Machine-learning estimates, not calculations

Compound	Space group	Case	Method	Remark	Result
bixbyite In2O3	-	nearest-neighbor pair of a Te_O substitution and Be in place of one In atom	ML-HSE06	-	binding energy (positive if they attract) (Be_In(-1) + Te_O(+2) → Be_In–Te_O(+1)) 2.5 eV
4H-SiC	P63mc	complex of N at a site normally held by Si and an extra Na atom between lattice sites at nearest-neighbour separation	surrogate HSE06	shallow levels aren't counted	transition level above valence band (+2/+1) 1.18 eV
wurtzite AlN	P63mc	Hf_Al-Sn_Al pair	ML-predicted HSE06	-	stabilization energy of the pair in Hf_Al(+1) + Sn_Al(-1) → Hf_Al–Sn_Al(0) 1.15 eV
monoclinic HfO2	-	Te_O-H_i pair	ML-HSE06	-	fixed-charge binding energy for Te_O(+4) + H_i(+1) → Te_O–H_i(+5) -0.42 eV
α-Al2O3	-	Mn replacing an Al atom beside a Ga atom occupying an Al site	ML-HSE06	-	pair binding energy (Ga_Al(0) + Mn_Al(0) → Ga_Al–Mn_Al(0)) 0.04 eV
ZrO2	-	Ar interstitial in the 0 charge state, tetragonal	ML-estimated HSE06	-	diffusion barrier 1.28 eV
β-Ga2O3	-	nearest-neighbor pair of a Li atom at an interstitial site and interstitial Co	ML-HSE06	-	pair binding energy (Co_i(+2) + Li_i(+1) → Co_i–Li_i(+3)) -0.68 eV
β-Si3N4	-	complex of a Nb_Si substitution and substitutional tantalum on the silicon sublattice	surrogate HSE06	shallow levels aren't counted	transition level above valence band (-1/-2) 4.97 eV
wurtzite GaN	-	As_Ga-Cl_i pair	estimated HSE06	-	pair binding energy (As_Ga(+2) + Cl_i(-1) → As_Ga–Cl_i(+1)) 1.42 eV
silicon	-	Ge_Si substitution next to iodine substituting for silicon	surrogate HSE06	shallow levels aren't counted	transition level above valence band (+1/0) 1.01 eV
α-quartz SiO2	-	nearest-neighbor pair of interstitial carbon and substitutional zirconium on the silicon sublattice	surrogate HSE06	-	pair binding energy (Zr_Si(0) + C_i(+2) → Zr_Si–C_i(+2)) 0.71 eV